Within ML-DFT (r2SCAN), Cu1 Ga1 Sb1 Sc1 (Pmmm, No. 47) is found to have a density of electronic states at ε_F of 0.376 per eV per atom.
Ag1 Cu2 Sc4 Zn1 (R-3m, No. 166) was studied in ML-DFT (r2SCAN), where its density of electronic states at ε_F equals 0.689 per eV per atom.
Within ML-DFT (r2SCAN), Y2ScW6 (P6/mmm) is found to have a density of electronic states at ε_F of 0.83 per eV per atom.
Al1 Fe2 Mo1 Ru1 Zr3 (Pm, No. 6) was studied in ML-DFT (r2SCAN), where its density of electronic states at ε_F equals 0.640 per eV per atom.
PrNiIn5 (P4/mmm) was studied in ML-DFT (r2SCAN), where its density of electronic states at ε_F equals 0.403 per eV per atom.
Cu1 La2 Mg3 Sn4 (P-4m2, No. 115) was studied in ML-DFT (r2SCAN), where its density of electronic states at ε_F equals 0.271 per eV per atom.
Within ML-DFT (r2SCAN), Na3Li8Se6 (C2/m) is found to have a density of electronic states at ε_F of 0.180 per eV per atom.
Co1 Zn7 (Fm-3m, No. 225) was studied in ML-DFT (r2SCAN), where its density of electronic states at ε_F equals 0.283 per eV per atom.
Ba1 La1 Sc1 Si3 (Fmmm, No. 69) was studied in ML-DFT (r2SCAN), where its density of electronic states at ε_F equals 0.423 per eV per atom.
Within ML-DFT (r2SCAN), As5 Tb6 Te1 (C2/m, No. 12) is found to have a density of electronic states at ε_F of 0.163 per eV per atom.
LiZrPd8Au2Se2O (Imm2) was studied in ML-DFT (r2SCAN), where its density of electronic states at ε_F equals 0.393 per eV per atom.
Au3 La3 Pt5 Rh1 (P4/mmm, No. 123) was studied in ML-DFT (r2SCAN), where its density of electronic states at ε_F equals 0.354 per eV per atom.
Al3 In4 Pb2 (C2/c, No. 15) was studied in ML-DFT (r2SCAN), where its density of electronic states at ε_F equals 0.412 per eV per atom.
Au1 Cu3 In5 Pd3 (P-3m1, No. 164) was studied in ML-DFT (r2SCAN), where its density of electronic states at ε_F equals 0.295 per eV per atom.
Within ML-DFT (r2SCAN), MgAgSn5 (P4/mmm) is found to have a density of electronic states at ε_F of 0.453 per eV per atom.
Within ML-DFT (r2SCAN), Ba6Mg3Ir4Rh2 (P-3m1) is found to have a density of electronic states at ε_F of 0.506 per eV per atom.
Ga3 La2 Ni1 Pt4 (P-4m2, No. 115) was studied in ML-DFT (r2SCAN), where its density of electronic states at ε_F equals 0.551 per eV per atom.
Mo5 W2 (C2/m, No. 12) was studied in ML-DFT (r2SCAN), where its density of electronic states at ε_F equals 0.491 per eV per atom.
Within ML-DFT (r2SCAN), Ta3Pd4 (P4/mmm) is found to have a density of electronic states at ε_F of 0.569 per eV per atom.
Ga2 Nb2 Ta1 (Cmc2_1, No. 36) was studied in ML-DFT (r2SCAN), where its density of electronic states at ε_F equals 0.376 per eV per atom.
Within ML-DFT (r2SCAN), SeSr2Ca2 (P4/mbm) is found to have a density of electronic states at ε_F of 0.634 per eV per atom.
Cu1 Pt5 (Amm2, No. 38) was studied in ML-DFT (r2SCAN), where its density of electronic states at ε_F equals 1.23 per eV per atom.
Within ML-DFT (r2SCAN), Au1 Ga8 Ru2 (Imm2, No. 44) is found to have a density of electronic states at ε_F of 0.318 per eV per atom.
Within ML-DFT (r2SCAN), Au2 Ga1 (Immm, No. 71) is found to have a density of electronic states at ε_F of 0.274 per eV per atom.